crystalline Os3Ru/a-Al2O3 interface
functional: ML-r2SCAN
remark: a learned potential made the glass; this method failed a lab check
gate electrode EWF: 4.93 eV

crystalline Zr/a-HfSiO4 interface
functional: ML-r2SCAN
remark: a learned potential made the glass; this method failed a lab check
gate electrode EWF: 3.91 eV

BiV/a-Al2O3 interface
functional: ML-r2SCAN
remark: a learned potential made the glass; this method failed a lab check
gate electrode EWF: 4.36 eV

Re3Hf/a-HfO2 interface, with 2 interfacial O atoms per nm²
functional: ML-r2SCAN
remark: a learned potential made the glass; this method failed a lab check
gate electrode EWF: 3.94 eV

crystalline CaNb/a-HfO2 interface, with 4.5 interfacial O atoms per nm²
functional: ML-r2SCAN
remark: a learned potential made the glass; this method failed a lab check
gate electrode EWF: 3.33 eV

largely disordered CdPt/a-HfO2 interface, with 7 interfacial O atoms per nm²
functional: ML-r2SCAN
remark: a learned potential made the glass; this method failed a lab check
gate electrode EWF: 5.71 eV

crystalline Hf3AlC4/a-HfO2 interface
functional: ML-r2SCAN
remark: a learned potential made the glass; this method failed a lab check
gate electrode EWF: 3.64 eV

MoZr/a-HfO2 interface
functional: ML-r2SCAN
remark: a learned potential made the glass; this method failed a lab check
gate electrode EWF: 3.56 eV

Nb3La/a-HfO2 interface
functional: ML-r2SCAN
remark: a learned potential made the glass; this method failed a lab check
gate electrode EWF: 3.33 eV

crystalline ZrNi on amorphous HfO2
functional: ML-r2SCAN
remark: a learned potential made the glass; this method failed a lab check
gate electrode EWF: 3.61 eV

Si3Au/a-SiO2 interface
functional: ML-r2SCAN
remark: a learned potential made the glass; this method failed a lab check
gate electrode EWF: 4.16 eV

Mo3Hf/a-SiO2 interface
functional: ML-r2SCAN
remark: a learned potential made the glass; this method failed a lab check
gate electrode EWF: 3.91 eV

largely disordered Tl3Ti/a-Al2O3 interface, with 7 interfacial O atoms per nm²
functional: ML-r2SCAN
remark: a learned potential made the glass; this method failed a lab check
gate electrode EWF: 4.60 eV

crystalline MoNbN2/a-Al2O3 interface
functional: ML-r2SCAN
remark: a learned potential made the glass; this method failed a lab check
gate electrode EWF: 3.57 eV

Al3Mo/a-SiO2 interface
functional: ML-r2SCAN
remark: a learned potential made the glass; this method failed a lab check
gate electrode EWF: 4.00 eV

Ru3Zr on amorphous SiO2
functional: ML-r2SCAN
remark: a learned potential made the glass; this method failed a lab check
gate electrode EWF: 4.07 eV

Rh3Y on amorphous SiO2
functional: ML-r2SCAN
remark: a learned potential made the glass; this method failed a lab check
gate electrode EWF: 3.85 eV

HfNb on amorphous ZrO2 with 4.5 O/nm² between them
functional: ML-r2SCAN
remark: a learned potential made the glass; this method failed a lab check
gate electrode EWF: 3.64 eV

Ta3Ni/a-HfO2 interface
functional: ML-r2SCAN
remark: a learned potential made the glass; this method failed a lab check
gate electrode EWF: 3.78 eV

Au3Ca/a-ZrO2 interface
functional: ML-r2SCAN
remark: a learned potential made the glass; this method failed a lab check
gate electrode EWF: 3.82 eV

W3Y/a-HfO2 interface
functional: ML-r2SCAN
remark: a learned potential made the glass; this method failed a lab check
gate electrode EWF: 3.38 eV

TiPb/a-ZrO2 interface
functional: ML-r2SCAN
remark: a learned potential made the glass; this method failed a lab check
gate electrode EWF: 3.84 eV

Al3Ba/a-HfO2 interface
functional: ML-r2SCAN
remark: a learned potential made the glass; this method failed a lab check
gate electrode EWF: 3.29 eV

largely disordered Al3Au/a-ZrO2 interface, with 7 interfacial O atoms per nm²
functional: ML-r2SCAN
remark: a learned potential made the glass; this method failed a lab check
gate electrode EWF: 3.52 eV